Every entry in this file is a machine-learned estimate of what the listed functional would return, not a calculated or measured result. Some random noise has been added.

The ML-estimated DFT (r2SCAN) functional places the segregation energy (negative when the best interface site is more stable than a site inside the semiconductor) for a single Cl interstitial at the interface between Ti and Si(110) (remark: an idealized interface) at -4.5 eV.
[ML-estimated DFT (r2SCAN)] The energy of segregation (dopant at the optimal interface site minus dopant in the semiconductor) for HfGe (FeB type) on Si(001) with a substitutional N atom at the interface (remark: an idealized interface) is about -2.5 eV.
With exchange and correlation described by ML-estimated DFT (r2SCAN), the minimum segregation energy (interface minus semiconductor interior, at the most favourable site) for interstitial Cr where PtGe2 meets Ge(001) (remark: an idealized interface) is -2.6 eV.
At the ML-estimated DFT (r2SCAN) level, the interface segregation energy (lowest-energy interface site minus semiconductor bulk site) for Si occupying one Ge site at the junction of Er3Si5 and Ge(110) (remark: an idealized interface) is 0.0 eV.
We consider a single Ni interstitial placed at the Cd (hcp)-on-Si(110) interface (remark: an idealized interface), for which the ML-estimated DFT (r2SCAN) interfacial segregation energy (energy at the preferred interface site, taking the semiconductor interior as zero) is -0.65 eV.
For ScPt3 on Si(111) with interstitial Na at the interface (remark: an idealized interface), the segregation energy (negative when the best interface site is more stable than a site inside the semiconductor) at the ML-estimated DFT (r2SCAN) level of theory is -2.10 eV.
For In substituting for Ge placed at the HfSi2-on-Ge(110) interface (remark: an idealized interface), we find the ML-estimated DFT (r2SCAN) interface segregation energy to be -0.4 eV.
We consider the Cr interstitial at the plane of contact between RhGe and Si(001) (remark: an idealized interface), for which the ML-estimated DFT (r2SCAN) interfacial dopant segregation energy is -1.4 eV.
System: Yb (fcc) on Si(110) with an extra H atom between lattice sites at the interface (remark: an idealized interface); functional: ML-estimated DFT (r2SCAN); dopant segregation energy: -1.8 eV.
Density functional theory with ML-estimated DFT (r2SCAN) puts the interfacial segregation energy (energy at the preferred interface site, taking the semiconductor interior as zero) for N at a site normally held by Si at the interface of RhSi on Si(110) (remark: an idealized interface) at -2.34 eV.
The interface segregation energy (referenced to the dopant inside the semiconductor, negative if the best interface site attracts it) for one C atom in an interstitial position at the boundary between Ge(111) and a film of Zr5Ge3 (Mn5Si3 type) (remark: an idealized interface), according to ML-estimated DFT (r2SCAN), is about -6.8 eV.
The value we adopt for the ML-estimated DFT (r2SCAN) segregation energy (best interface site versus semiconductor bulk, negative values favour pile-up) of In occupying one Si site located at the Si(001)/NiAs2 boundary (remark: an idealized interface) is -1.2 eV.
In the ML-estimated DFT (r2SCAN) description of Mg on SiGe(110) with B substituting for Si at the interface (remark: an idealized interface), the interfacial segregation energy (energy at the preferred interface site, taking the semiconductor interior as zero) is 0.0 eV.
Here the segregation energy per dopant atom for the Sn-on-Si substitution at the buried interface of RhBi (relaxed from COD 9008914)-covered Si(001) (remark: an idealized interface) is given by ML-estimated DFT (r2SCAN) as -0.2 eV.
Going by ML-estimated DFT (r2SCAN), the segregation energy (negative when the best interface site is more stable than a site inside the semiconductor) for a single Cu interstitial at the interface that Si(001) forms with Ag3Sn (remark: an idealized interface) should be -1.16 eV.
The ML-estimated DFT (r2SCAN) interface segregation energy for an extra Ti atom between lattice sites at the interface of Lu (hcp) on Si(110) (remark: an idealized interface) is -1.7 eV.
We report the ML-estimated DFT (r2SCAN) best-site segregation energy for the V3Ge (relaxed from COD 1538974)/Si(111) interface with a single Li interstitial (remark: an idealized interface) as about -0.4 eV.
Using ML-estimated DFT (r2SCAN), we find that the segregation energy per atom (most stable interface position minus a position inside the semiconductor) for a single Al interstitial at an interface site in the Li (bcc)/SiGe(001) stack (remark: an idealized interface) is about -2.79 eV.
